Estimates for ideal, clean interfaces

At the ML-estimated r2SCAN+rVV10 level, tetragonal ZrO2 (100)/K2O (110) shows an ideal work of separation (W_sep) of 1.7 J/m².
At the ML-estimated r2SCAN+rVV10 level, Cu3Sn (100)/Hf3Ge2 (100) shows an ideal work of separation (W_sep) of 2.8 J/m².
According to ML-estimated r2SCAN+rVV10, Im-3m Cr(110) on Pm-3m YZn(110) has an ideal work of separation (W_sep) of 2.9 J/m².
According to ML-estimated r2SCAN+rVV10, TbMg (100)/Nb5Se4 (110) has an ideal work of separation (W_sep) of 2.1 J/m².